1. CrMn2SiC(010) (space group #63): ML-RPBE adsorption energy of H by RPBE -0.27 eV
2. TlScMo2O8(100) (space group #126): ML-RPBE adsorption energy of O by RPBE 3.25 eV
3. CaWP4 (space group Pbam), (110) surface: ML-DFT-r2SCAN adsorption energy of H by r2SCAN -0.28 eV
4. Y2Rh3Ga9 (space group Cmcm), (010) surface: ML-RPBE adsorption energy of C by RPBE 2.80 eV
5. Hf2WSn (space group P4/mmm), (101) surface: ML-RPBE adsorption energy of H by RPBE -0.92 eV
6. Sr3Tl5(130) (space group #63): ML-RPBE adsorption energy of CO by RPBE -0.38 eV
7. Ba2HfVS6(110) (space group #225): ML-DFT-r2SCAN adsorption energy of F by r2SCAN -0.68 eV
8. Dy2Cr2C3 (space group C2/m), (001) surface: ML-BEEF-vdW, on RPBE's structures adsorption energy of N by BEEF-vdW -1.06 eV
9. Al4ZnGa3Cu6Pd2(001) (space group #51): ML-DFT-r2SCAN adsorption energy of F by r2SCAN -0.97 eV
10. Na3ScPu2S6 (space group C2/m), (010) surface: an ML model of the study of adsorption in HSE06+D4 (starting from r²SCAN's structures) adsorption energy of H by HSE06+D4 0.27 eV
11. Zr3Ta2N4(0001) (space group #194): an ML model of the study of adsorption in HSE06 (starting from r²SCAN's structures) adsorption energy of H by HSE06 -1.35 eV
12. CrRh3Ga2(0001) (space group #164): an ML model of the study of adsorption in HSE06+D4 (starting from r²SCAN's structures) adsorption energy of Cl by HSE06+D4 -1.23 eV
13. Sr10Ca10Ag33(0001) (space group #148): an ML model of the study of adsorption in HSE06+D4 (starting from r²SCAN's structures) adsorption energy of F by HSE06+D4 -2.64 eV
14. CaTbSi4Ru4 (space group I4/mmm), (103) surface: ML-RPBE adsorption energy of O by RPBE -1.21 eV
15. ZrW3Fe8(11-20) (space group #156): ML-DFT-r2SCAN adsorption energy of CO by r2SCAN -2.54 eV
16. PaPt8(301) (space group #139): ML-RPBE adsorption energy of N by RPBE 0.41 eV